Estimates, from a fitted model

Columns: ML-estimated volume per atom [Å³ per atom]; ML-estimated heat of formation [eV/atom]; ML-estimated compression modulus [GPa]; ML-estimated rigidity [GPa]
Ag2AsHO4: 13.16 -0.93 56 11
Sr5PbC4NO2: 20.2 -1.15 53 29
Rb2TiGe6O15: 14.05 -2.16 88 45
Mo6CCl16: 23.2 -1.06 22.8 11
LiS4ScZr (Imma, No. 74): 20.9 -1.89 61 27
Ag0.8Cu1.2P2PbO7: 13.15 -1.82 54 25
CsRb2Ce3FeO7: 18.58 -2.80 69 32
CuAs: 16.40 -0.02 82 29
LiZn4As3: 19.03 -0.39 57 35
Si5H4ON4IBr: 16.57 -0.92 22.5 15
SrY2Te4: 33.8 -1.73 42.1 21
AlP2Se6: 26.9 -0.40 16.8 9
Ta3Ge: 17.09 -0.24 200 80
MnSiH2O5: 9.50 -2.01 73 49
IH2C4N3OF6 (P-1): 13.58 -0.76 9.7 4.5
Na2LiFe3As4BrO14: 13.35 -1.68 68 31